crystal  space group  system  method  remark  result
junction between SrSnO3 and YLu0.25In0.75O3 on Sr0.5Pb0.5Zr0.5Sn0.5O3(001)  -  -  an ML model of a dielectric-dependent hybrid + spin-orbit coupling  this method failed a lab check  hole barrier from the first layer into the second -0.8 eV
TmTaSi  P4/nmm  -  ML-r2SCAN meta-GGA  4f levels left out  estimated band gap 0.0 eV
TaTe3  P21/m  neutral Te vacancy, Te-rich  ML-r2SCAN+rVV10  -  formation energy 1.1 eV
Ra2CaSe3  Pnma  -  ML-r2SCAN+rVV10  -  hole mass 1.6 m_e
Ta8Hg8Bi3Sb  P3m1  (01-12) surface  ML-r2SCAN+rVV10  -  work function 4.3 eV
tetragonal Pt2Si(112) on a h-YInO3(10-10) substrate  -  -  ML-r2SCAN+rVV10  this method failed a lab check  work of separation 1.6 J/m²
In32Se68 glass  -  -  ML-r2SCAN with HSE06's shift  a learned potential made the glass; this method failed a lab check  estimated Tauc gap 1.3 eV
BaSrCo2Sn2Te6  P-1  -  ML-HSE06 hybrid DFT  -  estimated band gap 1.1 eV
zirconium tungsten nitride (Zr7WN8)  Fm-3m  (100) face  ML-r2SCAN meta-GGA  -  adsorption energy of OOH by r2SCAN 1.9 eV
a-Ga0.6Dy0.4O1.29N0.14/GaN  -  -  ML-r2SCAN with hybrid band edges  a learned potential made the glass; this method failed a lab check; 4f levels left out  electron barrier 0.8 eV
Zr8Se3ON3  R-3m  -  ML-r2SCAN meta-GGA  -  estimated band gap 0.0 eV
monolayer HfS2 on VN(100)  -  -  ML-r2SCAN+rVV10  -  unrelaxed work of separation 0.8 J/m²